Compound	Symmetry	Theory	Universal anisotropic index
LaMgCuAl	F-43m	ML-DFT (r2SCAN)	0.21
TbPdGe2	Immm	ML-DFT (r2SCAN)	0.3
ScMg5	P4/mmm	ML-DFT (r2SCAN)	6
Zn4O(SbO4)2	Pnma	ML-DFT (r2SCAN)	0.23
Zn2InPO6	C2/c	ML-DFT (r2SCAN)	1.3
La2Ir7Al12	P-6	ML-DFT (r2SCAN)	0.4
BaYB12	P4/mmm	ML-DFT (r2SCAN)	1.9
Mg3In2Te6	R3	ML-r2SCAN+rVV10	0.3
La3Sc2Au3Al	Amm2	ML-DFT (r2SCAN)	1.0
LaMn2SnP	I4mm	ML-DFT (r2SCAN)	0.27
LiCoTeO6	Pc	ML-r2SCAN+U	1.0
SrAuGe	P63mc	ML-DFT (r2SCAN)	0.6
Ru2CrAl	Fm-3m	ML-DFT (r2SCAN)	0.13
Mg2NbAlCo2	Pmm2	ML-DFT (r2SCAN)	0.9
Sr3Y3Ag3SnP10	P-1	ML-DFT (r2SCAN)	0.3
NbTe	P4/nmm	ML-r2SCAN+rVV10	4
Y6Mg5Ga	Cmmm	ML-DFT (r2SCAN)	2.6
CaRh3Sn2	P6mm	ML-DFT (r2SCAN)	0.11
Y4CoGa3	Pmm2	ML-DFT (r2SCAN)	1.2
Ag(XeF2)2(PF6)	I4/mcm	ML-r2SCAN+rVV10	1.2
ScO8	P63/m	ML-DFT (r2SCAN)	1.9
PbFeF6	R-3	ML-r2SCAN+U	5
YSc5Be5N	P4mm	ML-DFT (r2SCAN)	0.3
Zr2Zn2SnSi	P3m1	ML-DFT (r2SCAN)	0.27